Estimated by a model fitted to DFT

Task: estimate the surrogate HSE06 result for substitutional Ba on the Zr site neighboring the Be interstitial (Ba_Zr–Be_i) in m-zirconium dioxide (remark: shallow levels aren't counted).
Answer: (0/-2) thermodynamic transition level above the valence band edge 4.65 eV

Q: What does ML-predicted HSE06 give for substitutional C on the Hf site neighboring substitutional Si on the Hf site (C_Hf–Si_Hf) in ferroelectric orthorhombic hafnia?
A: The pairing energy ((C_Hf–Si_Hf)^{-4} from C_Hf^{-2} + Si_Hf^{-2}, positive = bound) is 1.25 eV.

Q: What does ML-predicted HSE06 give for substitutional Sn on the Ga site neighboring substitutional Sr on the Ga site (Sn_Ga–Sr_Ga) in wurtzite gallium nitride (remark: shallow levels aren't counted)?
A: The (+1/0) thermodynamic transition level above the valence band edge is 0.36 eV.

Task: estimate the ML-estimated HSE06 result for migration of the In interstitial in 3C-silicon carbide (1+ charge state).
Answer: migration barrier 2.09 eV